Surrogate-model predictions

| Formula | Symmetry | System | Functional | Binding energy Eb for F_O (q = -1) + La_Hf (q = -1) → (F_O–La_Hf) (q = -2) (isolated defects minus complex) [eV] |
|---|---|---|---|---|
| polar orthorhombic HfO2 | Pca2_1, #29 | complex of oxygen-site fluorine and hafnium-site lanthanum | ML-predicted hybrid DFT (HSE06) | 0.48 |